Calculated results with some random noise added

1. HfSiO4 (I41/amd), Y on Hf's site next to interstitial H: approximate HSE06 complex binding energy (positive means attraction) for Y(Hf)⁰ + Hᵢ⁺ ⇌ (Y(Hf)–Hᵢ)⁺ 0.17 eV
2. Cu2O (Pn-3m), Hf migration by the interstitial mechanism, cuprite, charge +2: approximate r2SCAN (remark: At the lowest form or the saddle a carrier is only weakly bound, and spreads over much of the supercell; The lowest form's or the saddle's largest moves, in the smaller cell and then in HSE06, add up to over 0.8 Å, so HSE06's value is less sure; At the highest saddle the closed shell isn't the lowest electronic state) barrier to long-range migration in three dimensions 0.57 eV